These calculated values have been blurred a little, so none is exact

* wurtzite GaN in P63mc, C_N substitutional defect in the first coordination shell of an interstitial F atom: approximate HSE06 (remark: C_N–F_i can rearrange into a lower defect) 0/-2 thermodynamic level (from VBM) 2.04 eV
* monoclinic HfO2, Sn_Hf-Sr_Hf pair: approximate HSE06 (remark: the host may rearrange around Sn_Hf–Sr_Hf(+1); a lower state of Sn_Hf–Sr_Hf(+1) may be missing; the host may rearrange around Sr_Hf(+1)) binding energy (positive if they attract) (Sn_Hf(0) + Sr_Hf(+1) → Sn_Hf–Sr_Hf(+1)) 0.38 eV
* Al2O3, F_O-V_O pair, q = +3, θ-phase: approximate r2SCAN (remark: The guest and the vacancy have formal charges of one sign, so they may repel, and be kept together only by the definition) long-range migration barrier (along [0 1 0]) 2.75 eV
* Hf0.5Zr0.5O2 in hafnia's polar orthorhombic form, with Hf and Zr in alternate (001) planes, Ta_Hf-O_i complex: approximate HSE06 (remark: the host may rearrange around Ta_Hf–O_i(-3)) binding energy (attraction positive) for Ta_Hf(-1) + O_i(-2) → Ta_Hf–O_i(-3) -0.01 eV
* wurtzite AlN in P63mc, nearest-neighbour pair of Si on the Al sublattice and one Si atom in place of a host Al atom: approximate HSE06 neutral-state association energy 0.88 eV
* ZrO2 in P42/nmc, copper migration by the interstitial mechanism, tetragonal, charge +1: approximate r2SCAN (remark: r2SCAN's barrier changed by -1.79 eV from the smaller supercell to the larger, so it may not be converged in the cell's size; With this defect the whole of the smaller supercell can distort from the tetragonal structure, and fall in r2SCAN by 0.7 eV; The lowest form's or the saddle's largest moves, in the smaller cell and then in HSE06, add up to over 0.8 Å, so HSE06's value is less sure) hopping barrier for long-range diffusion (in all three dimensions) 2.17 eV
* 4H-SiC, B_Si-F_i complex: approximate HSE06 (remark: B_Si–F_i can rearrange into a lower defect) binding energy, neutral complex from neutral partners 3.7 eV
* silicon, Au on the Si sublattice adjacent to the O interstitial: approximate HSE06 binding energy (positive if they attract) (Au_Si(0) + O_i(0) → Au_Si–O_i(0)) 0.08 eV